Estimates, from a fitted model

Columns: ML-estimated fundamental gap [electron volts]; ML-estimated bulk modulus [GPa]; ML-estimated thermal conductivity λ [W m⁻¹ K⁻¹]; ML-estimated volume per atom [Å³]; ML-estimated linear thermal expansion coefficient [10⁻⁶/K]
CsSn0.8Ge0.2Br3, 1.88 16.7 0.430 38.1 28.5
BaGeSnO5, 3.98 95 2.80 14.57 8.4
BiLaNO2, 1.53 99 2.13 16.03 12.3
Li0.6K0.4CaAlF6 (P-31c, trigonal), 11.89 60 2.64 12.61 17.7
RbHgIn0.85Al0.15Se3, 2.03 21.8 0.429 30.9 20.8
Ce4Li2TeO11, 2.82 122 2.47 12.84 12.7
BeS0.75Se0.25, 4.04 100 37.0 15.06 7.0
Dy3Re0.85I0.15O7, 1.39 147 1.91 13.39 7.8
Ag2Tl4BaGe2S8, 2.04 30.8 0.333 25.6 16.2
BiYbSbO4F, 2.53 88 1.79 14.47 11.2
LiGaMn2Se6, 1.44 38.2 1.59 22.9 12.8
MgLi2Ge, 0.88 42.7 3.43 16.82 23.4
AgAlGeSe4, 2.22 38.1 0.71 24.6 9.1
GaCsCd2O4, 2.84 84 2.82 16.56 9.4
WMg2O5, 3.89 134 4.29 11.16 10.3
PdRuF6, 1.78 25.7 3.28 13.39 19.4